Estimates, from a fitted model

# ML-estimated highest phonon frequency [cm⁻¹]; ML-estimated bulk modulus [GPa]; ML-estimated fusion temperature [K]; ML-estimated formation enthalpy [eV/atom]
Tb4GaP3O15: 1100 150 1846 -3.3
dysprosium indate: 620 170 2344 -2.9
B5NiO10Yb: 1300 180 1611 -2.8
BeS0.8Se0.2: 630 100 2227 -1.2
sulfur monoxide: 950 9 289 -0.9
BaBe2Al2O6: 1000 120 1848 -3.3
Eu3Ge4: 220 53 1300 -0.76
LiAs2O5: 1000 70 1003 -1.7